Estimates, from a fitted model

ML-estimated elastic constant C13 [GPa]:
Ti₀.₂₅Zr₀.₇₅Al₃ is 53
tetragonal MoIrO₄ (space group I4₁md) is 209
Be₂SiSe₄ is 39.6
KHSeO₄ is 15.0
Pd₂AgEr₂ is 80
tetragonal Ni₂CeP₂ (space group I4/mmm) is 86
CdClF is 35.1
Na2Be2GeTe4O13 is 27.4
Tb₂Mo₂.₁Ti₀.₉Si₄ is 71
Nd₀.₁₅Ce₀.₈₅ is 12.1
Cu₈Mg₂Y₃ is 64
GeCo₅C₂ is 162
tin ditelluride (SnTe₂) is 23.5
Sc₀.₄Cr₁.₆O₃ is 158
NI₃ is 6.5
Nb2Zn3Te3Ir3O23 is 106
GaAs0.15N0.85 is 89
trigonal CsFeSe₂O₈ (space group P3̄) is 17.2